Values estimated by a neural network (not simulated directly)

monoclinic Ca$_{2}$Mg$_{3}$CdNiS$_{7}$ (C2) by ML-DFT-HSE06 → predicted energy band gap 2.77 eV